Estimates for ideal, clean interfaces

Q: What does estimated r²SCAN+rVV10 give for Fm-3m ThO2(110)/Pn-3m SiC2N4(110)?
A: The interface separation energy is 0.65 J m⁻².

Task: estimate the estimated r²SCAN+rVV10 result for Pm-3m LiTl(111) on P63/mmc Hf(0001).
Answer: interface separation energy 2.22 J m⁻²

Q: What does estimated r²SCAN+rVV10 give for R-3m Ba2NF(10-14) on P-62m SrAs(10-10)?
A: The interface separation energy is 0.97 J m⁻².

Task: estimate the estimated r²SCAN+rVV10 result for Pm-3m ScRh3(111)/Fdd2 PtF4(100) (remark: this method failed a lab check: work of separation).
Answer: interface separation energy 2.89 J m⁻²